Calculated results with some random noise added

approximate HSE06 run on monoclinic HfO2, Lu on Hf's site next to Sc on Hf's site finished: binding energy associated with Lu_Hf(-1) + Sc_Hf(-1) → Lu_Hf–Sc_Hf(-2) = -0.19 eV